Machine-learning estimates, not calculations

With ML-estimated r2SCAN, we obtain for Cl migration by the vacancy mechanism in GaAs (F-43m) (zinc-blende, on As's site, paired with a vacancy of As, charge +1) a long-range migration barrier of 2.56 eV. With ML-estimated r2SCAN, we obtain for As_int in the -1 charge state in C (Fd-3m) (diamond-cubic) a migration barrier of 5.17 eV. With estimated r2SCAN, we obtain for interstitially diffusing Al in charge state +3 in monoclinic ZrO2 a hopping barrier for long-range diffusion of 2.19 eV. Calculations on Si-site Zr with an adjacent Si vacancy in the +1 charge state in SiC (P63mc) (4H) with ML-r2SCAN yield a migration barrier of 5.19 eV. Calculations on W_int in charge state +2 in ZnS (F-43m) (zinc-blende) with estimated r2SCAN yield a migration enthalpy of 1.14 eV. With surrogate DFT-r2SCAN, we obtain for interstitial vanadium diffusion in β-gallia (C2/m) (charge state +2) a migration barrier of 0.88 eV. Calculations on the interstitial P atom [0] in ZnTe (F-43m) (zinc-blende) with estimated HSE06 yield a hopping barrier for long-range diffusion of 0.62 eV. With ML-predicted r2SCAN, we obtain for the P_In-V_In pair, q = -1 in In2O3 (bixbyite) an activation energy for migration of 2.69 eV. With ML-predicted HSE06, we obtain for N(As) diffusing via V(As) with charge +1 in AlAs (zinc-blende) a diffusion barrier of 2.64 eV. With estimated r2SCAN, we obtain for C(i) in charge state +2 in polar orthorhombic HfO2 an activation energy for migration of 1.06 eV. With estimated r2SCAN, we obtain for As substituting Ni and migrating via a Ni vacancy in NiSi2 (fluorite-type) a kinetic barrier to long-range diffusion of 3.02 eV. Calculations on mobile interstitial Lu carrying total charge +3 in InP (F-43m) (zinc-blende) with ML-predicted HSE06 yield a diffusion barrier of 1.78 eV. Calculations on migration of interstitial Mo in CdTe (F-43m) (zinc-blende, charge +2) with ML-estimated HSE06 yield a long-range migration barrier of 0.88 eV. Calculations on Y(Ni) diffusing via V(Ni) in orthorhombic NiSi with ML-estimated r2SCAN yield a migration barrier of 2.63 eV. Calculations on Mn migration by the vacancy mechanism in Ge (Fd-3m) (diamond-cubic, on Ge's site, paired with a vacancy of Ge, charge -1) with surrogate r2SCAN yield a rate-limiting migration barrier of 1.06 eV. Calculations on Ga_i in charge state +3 in silicon with estimated r2SCAN yield a migration barrier of 0.98 eV.